ML-r²SCAN predicts that NiTaWO₆ [Pna2₁, orthorhombic] has a mean κ_lat at 300 K with no phonon–isotope scattering (r2SCAN phonon BTE) of 6 W/(m K).

ML-r²SCAN predicts that Al₄Fe₃Cu₂Pt₃(100) [Pm-3m, cubic] has an E_vac − EF of 4.5 eV.

ML-r2SCAN+rVV10 with HSE06 band edges gives V(110) on BaWO₄(101) (scheelite structure) a ΦBn of 1.1 eV.

ML-r2SCAN+rVV10 predicts that KPt₆GaB₂ [P6/mmm, hexagonal] has a G of 51 GPa.

ML-r2SCAN+rVV10 predicts that a-H₀.₄₂Si₀.₂₇N₀.₁₇O₀.₁₄ (ρ = 2.038 g/cm³) (remark: a learned potential made the glass) has a Young's modulus of elasticity of 58 GPa.

ML-HSE gives C₃H₉N₉O(011) [P2₁, monoclinic] (from the bulk band edges) a VBM depth below vacuum of 7.0 eV.

ML-r2SCAN+rVV10 predicts that a-Sb₀.₄₄Se₀.₂₂Si₀.₁₉Te₀.₁₅ (remark: a learned potential made the glass) has a Young's modulus of elasticity of 25 GPa.

ML-r²SCAN predicts that MoSi₃ [Pmma, orthorhombic] has an estimated bandgap energy of 0.0 eV.

ML-r2SCANh predicts that Mg₈AlGa₁₆Ge₈PN₃₂ [P-1, triclinic] has an estimated bandgap energy of 2.9 eV.

ML-r2SCAN with HSE06's shift predicts that a-Si₀.₇₃Al₀.₂₂Ge₀.₀₅O₁.₈₉ (remark: a learned potential made the glass; this method failed a lab check) has an estimated Tauc-plot optical bandgap of 6.1 eV.

ML-r2SCAN+rVV10 with HSE06 band edges predicts that hexagonal Ta₄AlC₃(0001)/rhombohedral La₂GeI₂(0001) (remark: this method failed a lab check) has a ΦBn of 0.0 eV.

ML-r²SCAN gives a pair of Sc_Mg and Mg_Sc antisite defects in Sc₅MgN₆ [C2/m, monoclinic] (charge: 0) a ΔE for site exchange of a nearby atom pair of -0.1 eV.

ML-HSE06 + SOC gives InSb/In0.125Al0.875As on GaSb(110) (remark: this method failed a lab check) a valence band offset Ev(InSb) − Ev(In₀.₁₂₅Al₀.₈₇₅As) of 1.1 eV.

ML-HSE predicts that Fr₂₁Cs₃Te₈I₈O₂₄ [P-1, triclinic] has an estimated bandgap energy of 3.7 eV.

ML-r²SCAN predicts that the (001) surface of Pd3AsS5 [P212121] has a sulfur adsorption energy calculated with the r²SCAN functional of 0.3 eV.

ML-r2SCAN+U gives SrBiMnCrO₆ [R3, rhombohedral] an effective mass of holes of 3 mₑ.

ML-HSE06 + SOC predicts that the AlGaSb (93.75% Al)–InAs heterointerface (substrate: GaP(001)) (remark: this method failed a lab check) has a conduction band offset Ec(InAs) − Ec(Al₀.₉₃₇₅Ga₀.₀₆₂₅Sb) of -0.3 eV.

ML-r²SCAN predicts that Rb₂GeTeO₆ [P2₁/c, monoclinic] has an effective mass of holes of 9 mₑ.

ML-r2SCAN with HSE06 band edges predicts that a Te dopant on a S site in tetragonal Cu₂S (remark: further charges may be stable) has a charge-state transition level (1+/0) referenced to the VBM of 0.0 eV.

an ML model of a learned potential predicts that amorphous Si84Y16 oxynitride with 12% N has a density of 2.8 g/cc.

ML-r2SCAN+rVV10 with HSE06 band edges gives Ta(110) on ScPO₄(100) (zircon structure) a ΦBn of 1.9 eV.

ML-PBEsol+U gives Li2CaV4O10 [F-43m] (remark: without LO-TO splitting) a highest phonon wavenumber at q = 0 (without LO–TO splitting) of 848 cm-1.

ML-r²SCAN gives BaMgS₂ [R-3m, rhombohedral] a high-frequency dielectric constant ε∞ (r2SCAN) of 5.0.

ML-HSE gives an As dopant on a Si site in BaSi₂O₂N₂ [Pbcn, orthorhombic] (remark: further charges may be stable) a charge-state transition level (1+/0) referenced to the VBM of 3.5 eV.

ML-r²SCAN gives Rh4WO5 [R3m] a heat of formation of -1.0 eV/atom.

ML-r2SCAN+rVV10 predicts that La₃AgIn₂Te₈ [Imma, orthorhombic] has a K0 of 42 GPa.

ML-r²SCAN predicts that double perovskite Ca₂LaTaO₆ has an effective mass of holes of 4 mₑ.

ML-r2SCAN+rVV10 predicts that single-layer TiS₃ contacted by NbS₂ has an unrelaxed work of adhesion of 0.3 J/m^2.

ML-r²SCAN gives a pair of La_Mg and Mg_La antisite defects in Mg₃Mo₂La₁₈ [Fd-3m, cubic] (charge: 0) a ΔE for site exchange of a nearby atom pair of 0.6 eV.

ML-r2SCAN with HSE06 band edges predicts that ZnO(10-10) with a BeCu overlayer (remark: this method failed a lab check) has a ΦBn of -0.2 eV.

ML-r²SCAN gives ordered Mg₁.₈Zn₁.₂Sb₂ [P31m, trigonal] a G of 22 GPa.

ML-r2SCAN+U gives Tl₃CoSb₂O₉ [Cm, monoclinic] (temp. 300 K) a κ_lat without phonon-isotope scattering of 1.8 W/(m K).